Estimates, from a fitted model

# ML-estimated total thermal conductivity [W/(m K)]; ML-estimated Debye characteristic temperature [K]; ML-estimated bulk modulus K [GPa]; ML-estimated ΔH_f [eV/atom]; ML-estimated indentation hardness [GPa]
K8Te3H6Br3F23 = 0.61 190 16.5 -2.18 0.79
CeZn4As12 = 1.98 281 59 -0.35 4.51
NiCuSO = 7.6 293 99 -0.67 2.84
Eu₀.₄₁Sr₀.₅₉O = 2.68 372 94 -3.14 5.6
Cd3InSi3SbAs6 = 2.06 255 68 -0.19 4.51
EuMnS3 = 1.54 288 66 -1.53 3.00
KGd(SO₄)₂ = 2.64 365 54 -2.36 3.12
CaCrGaS4 = 1.56 330 54 -1.31 3.60